Machine-learning estimates:

ML-r²SCAN+rVV10 run on amorphous 92ZrO2·8SnO2 (remark: a learned potential made the glass) finished: formation energy = -3.51 eV/atom
ML-r2SCAN meta-GGA run on Sr2MgAg2 (C2/c) finished: plasma frequency = 3.53 eV
ML-r²SCAN with HSE06 band edges run on AgAlSi2As4 (Cmc21), silicon on the arsenic site (Si_As) (remark: further charges may be stable) finished: transition level above valence band (+1/0) = 0.01 eV
ML-r²SCAN+rVV10 run on CuAu(101) on Ti2N(101) (anti-rutile structure) (remark: this method failed a lab check) finished: work of separation = 2.89 J/m²
ML-r2SCAN meta-GGA run on calcium ruthenium indium nitride Ca2RuInN (P4/mmm) finished: bulk modulus = 83 GPa
ML-r²SCAN with HSE06 band edges run on Y/diamond(001) (remark: this method failed a lab check) finished: electron barrier = 4.33 eV
ML-r2SCAN meta-GGA run on amorphous 51.8MgO-17.6Al2O3-30.6SiO2 (mol%) (remark: a learned potential made the glass) finished: formation energy = -2.98 eV/atom
ML-r2SCAN meta-GGA run on intermetallic LaAg2Sn2 (I4/mmm), one tin and one silver atom with their lattice sites swapped, charge: 0 finished: energy to exchange two nearby atoms = 0.79 eV